Surrogate-model predictions

[ML-estimated r2SCAN+rVV10] Pt(100) [Fm-3m]/GdInO3(10-10) [P63cm] interface (remark: this method failed a lab check: work of separation): work of separation = 2.08 J/m²
[ML-estimated r2SCAN+rVV10] Pd(111) [Fm-3m]/BaGeF6(10-10) [R-3m] interface (remark: this method failed a lab check: work of separation): work of separation = 0.35 J/m²
[ML-estimated r2SCAN+rVV10] AlTi4N3(0001) [P63/mmc]/PtTe2(0001) [P-3m1] interface: work of separation = 2.43 J/m²
[ML-estimated r2SCAN+rVV10] P42/mnm IrO2(101) on P63/mmc Nb2AlC(0001): work of separation = 5.83 J/m²
[ML-estimated r2SCAN+rVV10] HgPo(110) [Fm-3m]/Hf3Al3C5(0001) [P63/mmc] interface: work of separation = 2.22 J/m²
[ML-estimated r2SCAN+rVV10] SrPd2(111) [Fd-3m]/BaMoO3(100) [Pm-3m] interface: work of separation = 1.66 J/m²
[ML-estimated r2SCAN+rVV10] Co2Si(100) [Pnma]/Ho(10-10) [P63/mmc] interface: work of separation = 4.29 J/m²
[ML-estimated r2SCAN+rVV10] YSi(010) [Cmcm]/Al2O3(100) [C2/m] interface (remark: this method failed a lab check: work of separation): work of separation = 0.6 J/m²
[ML-estimated r2SCAN+rVV10] Mg2SiO4(010) [Pnma]/BAs(110) [F-43m] interface: work of separation = 1.35 J/m²
[ML-estimated r2SCAN+rVV10] Zr(10-11) [P63/mmc]/MgAg(100) [Pm-3m] interface: work of separation = 2.56 J/m²
[ML-estimated r2SCAN+rVV10] AuSn4(001) [Ccce]/CrB(111) [Cmcm] interface: work of separation = 1.59 J/m²
[ML-estimated r2SCAN+rVV10] Ti8Se3(001) [C2/m]/NbIr3(110) [Pm-3m] interface: work of separation = 4.84 J/m²